# Neural-network predictions for real and hypothetical materials (not simulated directly)

ML-r2SCAN run on V3Pt/CdS(0001) interface finished: interface energy = 0.59 J/m²
ML-r2SCAN run on TiRh3 on β-Ga2O3(010) finished: interface energy = 0.93 J/m²
ML-r2SCAN run on AuCu3/In2AsP(001) interface finished: interface energy = 0.79 J/m²
ML-r2SCAN run on Nb3Ga2/InAs(001) interface finished: interface energy = 0.61 J/m²
ML-r2SCAN run on YGa6/6H-SiC(000-1) interface finished: interface energy = 1.42 J/m²
ML-r2SCAN run on TaPd3/CdSe(000-1) interface finished: interface energy = 0.76 J/m²
ML-r2SCAN run on Ti2Cu3/CdZnTe2(001) interface finished: interface energy = 0.24 J/m²
ML-r2SCAN run on Mo2C on β-Ga2O3(-201) finished: interface energy = 1.56 J/m²
ML-r2SCAN run on MgAu/AlGaN2(10-10) interface finished: interface energy = 1.19 J/m²
ML-r2SCAN run on TaB2/GaAs(110) interface finished: interface energy = 1.29 J/m²
ML-r2SCAN run on V3Ge/Ge(111) interface finished: interface energy = 0.96 J/m²
ML-r2SCAN run on Mo3Ga on Si(110) finished: interface energy = 1.02 J/m²
ML-r2SCAN run on VSi2/BAs(001) interface finished: interface energy = 1.73 J/m²
ML-r2SCAN run on PdSb/ZnSe(001) interface finished: interface energy = 0.90 J/m²
ML-r2SCAN run on Nb3Au/InAlP2(001) interface finished: interface energy = 0.10 J/m²
ML-r2SCAN run on NbB on In2AsP(110) finished: interface energy = 1.38 J/m²
ML-r2SCAN run on Ni3Ge/AlGaSb2(001) interface finished: interface energy = 0.82 J/m²
ML-r2SCAN run on NbIr3/diamond(111) interface finished: interface energy = 4.06 J/m²
ML-r2SCAN run on YGe on AlSb(001) finished: interface energy = 0.16 J/m²
ML-r2SCAN run on Pt2Sn3 on In2AsP(110) finished: interface energy = 0.66 J/m²
ML-r2SCAN run on ZrBi/ZnO(000-1) interface finished: interface energy = -2.89 J/m²
ML-r2SCAN run on Pt2Sn3/BeTe(110) interface finished: interface energy = 0.86 J/m²
ML-r2SCAN run on Pb on O-terminated diamond(111) finished: interface energy = -1.72 J/m²
ML-r2SCAN run on Ni on 3C-SiC(110) finished: interface energy = 1.66 J/m²